| Formula | Space group | Case | Theory | Remark | Result |
|---|---|---|---|---|---|
| Ba5Hf2Sn3W2O21 | Pnma | - | ML-DFT-r2SCAN | - | total (electronic + ionic) dielectric constant 27 |
| amorphous Fe₅₅B₂₉Ta₁₆ | - | - | ML-DFT-r2SCAN | a learned potential made the glass; the modulus is about 15% above a fully relaxed glass's | Young's modulus 200 GPa |
| monoclinic S₁₈Si₆Zn₄ | C2/m, No. 12 | - | ML-r2SCAN+rVV10 | - | electron band mass 1.2 m₀ |
| trigonal C₂₇SmTa₂₆ | P3̄m1, No. 164 | - | ML-DFT-r2SCAN | 4f levels left out | predicted band gap Eg 0.0 eV |
| ZnWO3F2 | Cmcm | interstitial H | ML-r2SCAN with HSE06 band edges | further charges may be stable | (0/−1) CTL above the VBM 4.9 eV |
| Sc₃RuC₄/GaAs(110) interface | - | - | ML-DFT-r2SCAN | - | interfacial energy -0.2 J m-2 |
| In₀.₃₇₅Ga₀.₆₂₅As₀.₁₂₅Sb₀.₈₇₅/InAlSb (In content 18.75%) heterostructure (substrate: AlAs₀.₃₇₅Sb₀.₆₂₅(110)) | - | - | ML-HSE06 + spin-orbit coupling | this method failed a lab check | ΔEc (second layer relative to the first layer) 0.3 eV |
| orthorhombic F₂MoO₂ | Cmcm, No. 63 | at 300 kelvin | ML-r2SCAN+rVV10 | - | lattice contribution to thermal conductivity in the isotopically pure limit 5 W/mK |
| orthorhombic AlBa₂LaTe₅(100) | Cmc2₁, No. 36 | from the bulk band edges | ML-r2SCAN+rVV10 | - | IP 4.7 eV |
| cubic Co₂FeZn(110) | Fm3̄m, No. 225 | - | ML-DFT-r2SCAN | - | E_surf 2.1 J m-2 |
| hexagonal Nb₃Se₄(101̄0) deposited on tetragonal MgF₂(101), lattice match 3 | - | - | ML-r2SCAN+rVV10 | this method failed a lab check | ideal work of separation 0.6 J m-2 |
| rhombohedral AlAuY₄Zn₂(112̄0) | R3̄m, No. 166 | - | ML-RPBE | - | DFT-RPBE adsorption energy E_ads of S -2.9 eV |
| K2FeF6 | C2/m | (131) surface | ML-DFT-r2SCAN | - | E_surf 0.2 J m-2 |
| Hg₀.₆₈₇₅Zn₀.₃₁₂₅S₀.₀₆₂₅Te₀.₉₃₇₅/CdS₀.₁₂₅Se₀.₂₅Te₀.₆₂₅ heterostructure (substrate: CdTe(110)) | - | - | ML-HSE06 + spin-orbit coupling | this method failed a lab check | ΔEc (second layer relative to the first layer) 0.4 eV |
| tetragonal O₄TiVY | P4₁22, No. 91 | - | ML-r2SCAN+U | - | bulk modulus 159 GPa |
| monoclinic Hf₂La₂O₇ | P2₁/m, No. 11 | - | ML-DFT-r2SCAN | - | valence-band hole effective mass 3 m₀ |
| monoclinic KMnO₆Si₂ | C2/c, No. 15 | at 300 kelvin | ML-r2SCAN+U | - | lattice contribution to thermal conductivity in the isotopically pure limit 7 W/mK |
| amorphous 67.5SnO₂·32.5In₂O₃ | - | - | ML-r2SCAN+rVV10 | a learned potential made the glass | mass density ρm 6.7 g/cc |
| F2ZrPt4Ga3 | P-4m2 | - | ML-DFT-r2SCAN | - | formation enthalpy -1.3 eV per atom |
| tetragonal CaSb₂Zn | P4/mcc, No. 124 | - | ML-r2SCAN+rVV10 | - | unscreened plasma frequency 3.5 eV |
| orthorhombic GeSe(100) deposited on α-GaGeTe(0001) | - | - | ML-r2SCAN+rVV10 | this method failed a lab check | ideal work of separation 0.3 J m-2 |
| rhombohedral Ca₄O₆Zn(011̄2) | R3̄c, No. 167 | - | ML-DFT-r2SCAN | - | E_surf 1.0 J m-2 |
| InTaOBr2Cl2 | Cmce | Dy on In's site | ML-DFT-HSE06 | further charges may be stable; 4f levels left out | (+1/0) CTL above the VBM 2.0 eV |
| rhombohedral Ba₄Ge₄RhRu₂Ti | R3m, No. 160 | - | ML-DFT-r2SCAN | - | bulk modulus 38 GPa |
| Ni3P11 | Cm | - | ML-DFT-r2SCAN | - | formation enthalpy -0.3 eV per atom |
| rhombohedral AuErSi₂Zn₄ | R3̄m, No. 166 | - | ML-r2SCAN, from the Fermi surface | - | mean plasma frequency 4.6 eV |
| LiPd2ScTe2 | P-4m2 | - | ML-r2SCAN+rVV10 | - | bulk modulus 85 GPa |
| YMg4 | I4/m | - | ML-DFT-r2SCAN | - | bulk modulus 41 GPa |
| tetragonal Ba₂ZrO₄(001) deposited on rock-salt LiF(100) | - | - | ML-r2SCAN+rVV10 | this method failed a lab check | ideal work of separation 0.6 J m-2 |
| GaAs/Al₀.₃₁₂₅Ga₀.₆₈₇₅As₀.₁₈₇₅P₀.₈₁₂₅ heterostructure (substrate: Ge₀.₉₃₇₅Sn₀.₀₆₂₅(110)) | - | - | ML-HSE06 + spin-orbit coupling | this method failed a lab check | ΔEc (second layer relative to the first layer) 0.2 eV |
| Sc7Ir3O20 | Cmmm | - | ML-r2SCAN+U | - | formation enthalpy -2.5 eV per atom |
| hexagonal BC₂SbV₄ | P6̄m2, No. 187 | - | ML-DFT-r2SCAN | - | predicted band gap Eg 0.0 eV |